Surrogate-model predictions

At the ML-predicted HSE06 level, O at an interstitial site immediately neighbouring the Na interstitial in silicon shows a binding energy for E_F pinned at mid-gap of 0.35 eV.